# ML estimates for real and hypothetical materials

[ML-DFT (r2SCAN)] Ba2La3Al9 [R-3m]: second-order elastic constant C33 = 102 GPa
[ML-DFT (r2SCAN)] Ba3TaAs3Br2 [P63cm]: second-order elastic constant C33 = 58 GPa
[ML-DFT (r2SCAN)] YMg2Al [Pmmm]: second-order elastic constant C33 = 90 GPa
[ML-DFT (r2SCAN)] FeRu3Si4 [R3]: second-order elastic constant C33 = 403 GPa
[ML-DFT (r2SCAN)] WNi2Pt2 [C2/m]: second-order elastic constant C33 = 424 GPa
[ML-r²SCAN+rVV10] K2LiLuSb2 [P-1]: second-order elastic constant C33 = 42 GPa
[ML-r²SCAN+U] ZrV2CdPO10 [P64]: second-order elastic constant C33 = 173 GPa
[ML-DFT (r2SCAN)] ScNi5B2 [Immm]: second-order elastic constant C33 = 320 GPa
[ML-DFT (r2SCAN)] EuTiCr3As5 [P-6m2]: second-order elastic constant C33 = 143 GPa
[ML-DFT (r2SCAN)] Ca2YAl9 [R-3m]: second-order elastic constant C33 = 128 GPa
[ML-DFT (r2SCAN)] LaIn5Ni8Ge14Rh7 [Fmm2]: second-order elastic constant C33 = 227 GPa
[ML-DFT (r2SCAN)] Mn5Cu10Sn5Te8Se12 [Pm]: second-order elastic constant C33 = 74 GPa
[ML-DFT (r2SCAN)] Pt3Au2Si [Cm]: second-order elastic constant C33 = 232 GPa
[ML-DFT (r2SCAN)] La2PdAuAl4 [Amm2]: second-order elastic constant C33 = 135 GPa
[ML-DFT (r2SCAN)] TbNiSn [P-62m]: second-order elastic constant C33 = 146 GPa
[ML-DFT (r2SCAN)] Sr5Ca5Sb6 [P63/mmc]: second-order elastic constant C33 = 68 GPa